ordered Y2Sc3Al4.5Ga1.5 (C2/m) by ML-r²SCAN -> plasma frequency ωp 2.13 eV
MoAg3Br2Cl6 (C2/m) by ML-r2SCAN+U+rVV10 -> plasma frequency ωp 1.17 eV
holmium rhodium germanide Ho2Rh3Ge5 (Ibam) by ML-r²SCAN -> plasma frequency ωp 2.67 eV
intermetallic CaPd2Tl (Fm-3m) by ML-r²SCAN -> plasma frequency ωp 6.34 eV
tantalum iron antimonide Ta6FeSb2 (R-3m) by ML-r²SCAN -> plasma frequency ωp 2.43 eV
calcium silver germanide Ca2Ag2Ge (C2/c) by ML-r²SCAN -> plasma frequency ωp 1.87 eV
Ga5Si5Pd12Pt8 (Cm) by ML-r²SCAN -> plasma frequency ωp 3.48 eV
intermetallic Zr3Mn2In (P4/mmm) by ML-r²SCAN -> plasma frequency ωp 3.10 eV